tetragonal Ti4VIr5 (P4/mmm) | ML-DFT (r2SCAN) | elastic constant C44 104 GPa
hexagonal Ag4Cr3 (P6/mmm) | ML-DFT (r2SCAN) | minimum plasma frequency 3.0 eV
trigonal La2ZrMn2RuO12 (P312) | ML-hybrid DFT (HSE06) | index of refraction (n) 2.3
HfTi6Zn8GaPd8 (C222) | ML-DFT (r2SCAN) | imaginary dielectric function ε2 (interband only) at 1.25 eV 36
trigonal HfMg3Al8 (P3m1) | ML-DFT (r2SCAN) | total DOS at the Fermi energy 0.39 per eV per atom
cubic TaRh2Ru (F-43m) | ML-DFT (r2SCAN) | unscreened Drude plasma frequency ħω_p 5.7 eV
CsHS2O7 (P-1) | ML-r2SCAN + spin-orbit coupling | SOC-induced valence-band spin splitting 0.0 meV
cubic Ti3NiO (Pm-3m) | ML-DFT (r2SCAN) | Fermi-level spin polarization 0 %
tetragonal Ba2SrCu3Sb4 (P-4m2) | ML-r2SCAN+rVV10 (remark: probably metallic, and in good metals electrons carry most of the heat) | theoretical minimum κL 0.50 W/m-K
rhombohedral ScTa4S8 (R-3m) | ML-DFT (r2SCAN) | elastic constant C33 109 GPa
Mg2Mn4InGa3 (P-4m2) | ML-DFT (r2SCAN) (remark: probably metallic, and in good metals electrons carry most of the heat) | theoretical minimum κL 0.81 W/m-K
monoclinic YIrO3 (C2/m) | ML-DFT (r2SCAN) | transverse elastic wave velocity vt 2.8 km/s
monoclinic Ca5BeRh4 (C2/m) | ML-DFT (r2SCAN) | imaginary dielectric function ε2 (interband only) at 2 eV 12
tetragonal CuCa14ZnO16 (P4/mmm) | ML-r2SCAN shifted to the HSE06 gap | long-wavelength refractive-index anisotropy 0.03
orthorhombic La2RhN (Cmcm) | ML-DFT (r2SCAN) | average interband ε₂ between 800 and 2500 nm 22
tetragonal CuHg3Pt2Se2O12 (P4_2) | ML-r2SCAN+rVV10 | V/N 13 Å³ per atom